Estimated by a model fitted to DFT

Compound & Symmetry & System & Theory & Remark & Result \\
\hline
h-boron nitride & P6₃/mmc, no. 194 & B-site Sr adjacent to vanadium in an interstitial position & ML-predicted hybrid DFT (HSE06) & shallow levels aren't counted & ε(0/-1) − Ev 4.44 eV \\
MgO & Fm-3m & N on O's site next to Sb on Mg's site & ML-hybrid DFT (HSE06) & shallow levels aren't counted & ε(+2/+1) − Ev 3.62 eV \\
2H-tungsten disulphide & - & W-site Li adjacent to W-site Mo & ML-hybrid DFT (HSE06) & shallow levels aren't counted & ε(-2/-3) − Ev 1.11 eV \\
tetragonal strontium titanium oxide & - & Sr-site Mn adjacent to Sr-site Y & estimated hybrid DFT (HSE06) & shallow levels aren't counted & ε(+1/0) − Ev 2.9 eV \\
baddeleyite-type hafnium dioxide & - & Hf-site Na adjacent to an O vacancy & estimated hybrid DFT (HSE06) & shallow levels aren't counted & ε(-2/-3) − Ev 5.22 eV \\
bixbyite In2O3 & Ia-3 & Sn on In's site next to Te on O's site & ML-predicted hybrid DFT (HSE06) & shallow levels aren't counted & ε(+7/+5) − Ev 0.38 eV \\
diamond cubic elemental silicon & Fd3̄m, no. 227 & Li in an interstitial position adjacent to Na in an interstitial position & estimated hybrid DFT (HSE06) & shallow levels aren't counted & ε(+2/0) − Ev 0.98 eV \\
monoclinic gallia & - & Ga-site Ca adjacent to Cl in an interstitial position & ML-predicted hybrid DFT (HSE06) & shallow levels aren't counted & ε(0/-1) − Ev 3.15 eV \\
cubic diamond (carbon) & - & substitutional Ca dopant adjacent to a substitutional S dopant & estimated hybrid DFT (HSE06) & shallow levels aren't counted & ε(-1/-2) − Ev 5.24 eV \\
wurtzite gallium(III) nitride & P6₃mc, no. 186 & F in an interstitial position adjacent to the N self-interstitial & ML-estimated hybrid DFT (HSE06) & shallow levels aren't counted & ε(0/-1) − Ev 2.5 eV \\
α-aluminium oxide & R3̄c, no. 167 & Al-site Be adjacent to an O vacancy & ML-hybrid DFT (HSE06) & shallow levels aren't counted & ε(0/-1) − Ev 5 eV \\
4H-carborundum & - & C-site As adjacent to Si-site Mg & ML-estimated hybrid DFT (HSE06) & shallow levels aren't counted & ε(+1/0) − Ev 0.51 eV \\